Formula, Symmetry, Theory, Result
Si₂Ni₄RhW₄, Cmmm, ML-DFT-r2SCAN, bare plasma frequency ω_pl 2.96 eV
Ho₅Ge₂Sn, I4/mcm, ML-DFT-r2SCAN, bare plasma frequency ω_pl 2.04 eV
Ni₂CoLa, R3m, ML-DFT-r2SCAN, bare plasma frequency ω_pl 3.15 eV
PdTh₂Pm, Cmcm, ML-DFT-r2SCAN, bare plasma frequency ω_pl 3.06 eV
Y₃Zr, P6₃/mmc, "ML-r²SCAN, from the Fermi surface", ⟨ω_p⟩ 2.45 eV
Bi₃Cu₈Sr, R3m, ML-DFT-r2SCAN, bare plasma frequency ω_pl 3.24 eV
U4Te4Ir3Os, F-43m, ML-r²SCAN+rVV10, bare plasma frequency ω_pl 1.11 eV
Zn₃Cu₂IrIn₃, P-62m, ML-DFT-r2SCAN, bare plasma frequency ω_pl 5.45 eV
ordered In₄.₅Al₁.₅O, P-3m1, ML-DFT-r2SCAN, bare plasma frequency ω_pl 5.52 eV
RuSn₂InZn₁₀Mg₉, C2/m, ML-DFT-r2SCAN, bare plasma frequency ω_pl 4.27 eV
Pd₇MgGd₇Na₄, R3m, ML-DFT-r2SCAN, bare plasma frequency ω_pl 2.29 eV
Cu₃NiLa₄, Pm, ML-DFT-r2SCAN, bare plasma frequency ω_pl 2.75 eV
AlAg₆Tb, P-6m2, ML-DFT-r2SCAN, bare plasma frequency ω_pl 4.47 eV
GaPd₄Sc₃, P4/mmm, ML-DFT-r2SCAN, bare plasma frequency ω_pl 5.27 eV
CaY2Cu2, P4/mbm, ML-DFT-r2SCAN, bare plasma frequency ω_pl 2.94 eV
Pt₂₁Pd₂In₄Gd₂, P-4m2, ML-DFT-r2SCAN, bare plasma frequency ω_pl 3.61 eV